Task: estimate the ML-r2SCAN result for GaIn₁₁Ba (space group No. 12).
Answer: dielectric loss factor ε″ at 633 nm wavelength 23.8

Q: What does ML-r2SCAN give for Ag₅In₂Al₁₀TaLa (space group No. 71)?
A: The dielectric loss factor ε″ at 633 nm wavelength is 29.6.